Surrogate-model predictions

crystal & method & remark & result \\
\hline
Sr(111)–rock salt-type ScN(001) interface & surrogate r²SCAN+rVV10 & this method failed its lab check & ideal work of separation (W$_{sep}$) 0.68 J m-2 \\
Fe(100) [Im$\bar{3}$m] on a BaNbO$_3$(100) [Pm$\bar{3}$m] substrate & surrogate r²SCAN+rVV10 & - & separation work 3.8 J m-2 \\
Co$_2$Si(001) [Pnma] on a ZnTe(110) [F$\bar{4}$3m] substrate & surrogate r²SCAN+rVV10 & this method failed a lab check: work of separation & separation work 1.67 J m-2 \\
YRh$_2$(110) [Fd$\bar{3}$m] on a NdAlO$_3$(11$\bar{2}$0) [R$\bar{3}$c] substrate & surrogate r²SCAN+rVV10 & this method failed a lab check: work of separation & separation work 1.95 J m-2 \\